Surrogate-model predictions

P-3m1 Tm2O2S(0001) grown on I4/mmm Sr2ZnN2(001); surrogate r2SCAN+rVV10; work of separation 0.96 J m⁻²
P42/mnm MoO2(101) grown on P-3m1 Ag2F(10-10); surrogate r2SCAN+rVV10; work of separation 1.65 J m⁻²